1. LaScO3/SrSn0.5Ti0.5O3 heterostructure, pseudomorphic on LaAl0.75Lu0.25O3(001): an ML model of a dielectric-dependent hybrid + spin-orbit coupling (remark: this method failed a lab check) valence band offset Ev(first layer) − Ev(second layer) 0.5 eV
2. amorphous Mg73W27: ML-DFT (r2SCAN) (remark: a learned potential made the glass) ΔEf 0.3 eV/atom
3. monolayer arsenene/Au(111): ML-r2SCAN+rVV10 with HSE06 band edges (remark: this method failed a lab check) φBn 0.7 eV
4. BaRh3(PO4)3 [Imma], (110) surface: ML-DFT (r2SCAN) surface energy γ 1.0 J m⁻²
5. F4I4Mg3Tl2 [P-1]: ML-r2SCAN+rVV10 E_f -2.2 eV/atom
6. LaZn2Ge [C2/m]: ML-DFT (r2SCAN) E_f -0.6 eV/atom
7. K2LiGaAs2 [Cmce], As vacancy: ML-r2SCAN+rVV10 with HSE06 band edges (remark: further charges may be stable) (1+/0) level relative to the valence band maximum 1.2 eV
8. Cr2Cu4O28Sc7W3 [P21212]: ML-HSE06, on the structure from r2SCAN+U ε∞ 5.3